Crystal	Symmetry	Case	Method	Remark	Result
MgGaCrO4	Imma	-	ML-DFT-r2SCAN	without LO-TO splitting	highest-frequency Γ mode without LO–TO splitting 694 cm⁻¹
LiCa2YSe4	P2/m	-	ML-r²SCAN+rVV10	-	incompressibility 51.3 GPa
CaPd2Au	R-3m	-	ML-DFT-r2SCAN	-	estimated band gap 0.00 eV
Pu2PtO	R-3m	-	ML-DFT-r2SCAN	-	ΔEf -1.94 eV atom⁻¹
Zn3SeS2	Cc	N_S defect	ML-DFT-HSE06	further charges may be stable	(0/-1) charge transition level above the VBM 0.15 eV
AgSc(CO3)2	P63/m	-	ML-DFT-HSE06	-	high-frequency dielectric constant 2.98
CsNaHfMgNi4S8	Pm	-	ML-DD-r²SCANH with spin-orbit coupling	-	estimated band gap 1.84 eV
TmB2C2(101) surface	P4/mbm	-	ML-DFT-r2SCAN	-	surface energy σ 1.98 J m-2
Ta4In4TePd3	P-3	-	ML-r²SCAN+rVV10	-	G 35.0 GPa
AlGaAs (Al fraction 0.0625)–Hg0.0625Zn0.9375S0.625Se0.25Te0.125 heterointerface on GaAs(001)	-	-	ML-HSE06 with spin–orbit coupling	this method failed a lab check	hole barrier from Al0.0625Ga0.9375As into Hg0.0625Zn0.9375S0.625Se0.25Te0.125 0.78 eV
Ho6CoCu3As2S8	I-42m	-	ML-DFT-r2SCAN	-	incompressibility 87 GPa
Hf24.4Zr9.7La4.6O33.7N27.6 glass	-	-	ML-DFT-r2SCAN	a learned potential made the glass	static dielectric constant 25.8
α-Al(111)/trigonal La2O2Se(0001) interface	-	-	ML-r²SCAN+rVV10	this method failed a lab check	work of separation 0.97 J m-2
ordered Li0.2K0.8F	I4/m	-	ML-DFT-r2SCAN	-	G 19.6 GPa
YAg3S2Cl2	R-3m	-	ML-r²SCANh	-	high-frequency dielectric constant 4.87
Ca2LaMoO5N	P21	at 300 K	ML-DFT-r2SCAN	-	isotopically pure lattice thermal conductivity 2.16 W/m-K